Machine-learning estimates, not calculations

ML-estimated HSE predicts that Ge on C's site next to interstitial Li in C (space group Fd-3m) has a binding energy (positive if they attract) (Ge_C(0) + Li_i(+1) → Ge_C–Li_i(+1)) of 0.27 eV. ML-HSE predicts that a substitutional lithium impurity at the germanium site next to an interstitial potassium atom in argutite (germanium dioxide) has a binding energy (positive if they attract) (between neutral defects) of 4.18 eV. ML-HSE gives a substitutional aluminum impurity at the silicon site next to a substitutional iron impurity at the silicon site in quartz (silica) (space group P3221, trigonal) a binding energy (positive if they attract) (Al_Si(-1) + Fe_Si(0) → Al_Si–Fe_Si(-1)) of 0.28 eV. estimated HSE gives a substitutional boron impurity at the aluminum site next to a substitutional iron impurity at the aluminum site in 2H-aluminum nitride a binding energy (positive if they attract) (B_Al(0) + Fe_Al(0) → B_Al–Fe_Al(0)) of 0.15 eV. surrogate HSE predicts that a substitutional sulfur impurity at the oxygen site next to a missing oxygen atom in bixbyite indium oxide (space group Ia-3, cubic) has a binding energy (positive if they attract) (S_O(0) + v_O(+2) → S_O–v_O(+2)) of 0.54 eV. ML-HSE gives an interstitial cobalt atom next to an interstitial nitrogen atom in diamond cubic silicon a binding energy (positive if they attract) (Co_i(+1) + N_i(0) → Co_i–N_i(+1)) of 0.89 eV. ML-predicted HSE gives C on Hf's site next to interstitial Cr in monoclinic HfO2 (space group P21/c) a binding energy (positive if they attract) (C_Hf(-2) + Cr_i(0) → C_Hf–Cr_i(-2)) of 2.72 eV. surrogate HSE gives a substitutional cadmium impurity at the aluminum site next to a substitutional phosphorus impurity at the oxygen site in alpha-alumina a binding energy (positive if they attract) (Fermi level at the conduction band's bottom) of -0.22 eV.